# Machine-learning estimates (not first-principles results)

[ML-r2SCAN+rVV10] CuN3Te2 (Cc, #9): Debye temperature from the first moment of the phonon density of states = 644 K
[ML-r2SCAN] CaSm6Pd3W2O20 (Cmmm): Debye temperature from the first moment of the phonon density of states = 638 K
[ML-r2SCAN] BaSi2 (barium disilicide) (Pnma, #62): Debye temperature from the first moment of the phonon density of states = 364 K
[ML-r2SCAN+rVV10] CSiTe (P63mc, #186): Debye temperature from the first moment of the phonon density of states = 729 K
[ML-r2SCAN+U] Gd3Ho2NiO10Pr (P21/c, #14): Debye temperature from the first moment of the phonon density of states = 554 K
[ML-r2SCAN] Y2Sc4Si6O21 (C2): Debye temperature from the first moment of the phonon density of states = 905 K
[ML-r2SCAN] CuHo2O14Se2Te2 (P-1, #2): Debye temperature from the first moment of the phonon density of states = 702 K
[ML-r2SCAN] Al12As6GaP7 (Cc, #9): Debye temperature from the first moment of the phonon density of states = 522 K
[ML-r2SCAN] F6HoKRb2 (P21/c, #14): Debye temperature from the first moment of the phonon density of states = 339 K
[ML-r2SCAN] Cu11F27Li3Zn (C2/c, #15): Debye temperature from the first moment of the phonon density of states = 527 K
[ML-r2SCAN+U] CoO8Zr4 (C2/m, #12): Debye temperature from the first moment of the phonon density of states = 656 K
[ML-r2SCAN] GaInO5Sr2 (Pnma, #62): Debye temperature from the first moment of the phonon density of states = 563 K
[ML-r2SCAN+rVV10] MgSe (F-43m): Debye temperature from the first moment of the phonon density of states = 370 K
[ML-r2SCAN] GeMoO2 (Cmce, #64): Debye temperature from the first moment of the phonon density of states = 577 K
[ML-r2SCAN+rVV10] CrPdSe3 (P3, #143): Debye temperature from the first moment of the phonon density of states = 298 K
[ML-r2SCAN+rVV10] KOPaS2 (P21/m, #11): Debye temperature from the first moment of the phonon density of states = 402 K